Estimated by a model fitted to DFT

[estimated DFT-r2SCAN] 4H-SiC, diffusion of Si-site Ru via Si vacancies, q=+2: migration barrier = 5.51 eV